Machine-learning estimates for known or invented materials

ML-r2SCAN+U shifted to the HSE06 gap predicts that monoclinic CaGeF5 (C2/c, no. 15) has an optical birefringence (λ → ∞) of 0.032. ML-r2SCAN predicts that MgFe3Zn4 (P4/mmm) has a lowest bare plasma energy over all polarisations of 4.52 eV.